Estimates, from a fitted model

Columns: ML-estimated bandgap [electronvolts]; ML-estimated room-temperature thermal conductivity [W/(m K)]; ML-estimated fusion temperature [K]
Cs2SiAs2Se9, 1.82, 0.58, 765
SrSi4ScW3N11, 2.55, 6.9, 2134
K2Nb4O11 (R-3c, No. 167), 3.54, 2.09, 1662
CdAg2SnO4, 2.00, 3.56, 1310
EuW2NiO8, 2.40, 2.76, 1557
SiTe0.1S1.9, 3.11, 3.62, 1022
Cu2Zn0.98Cd0.02GeS4, 2.15, 3.23, 1306
Cs2CdSnSe4 (I-42m, No. 121), 2.29, 0.61, 1067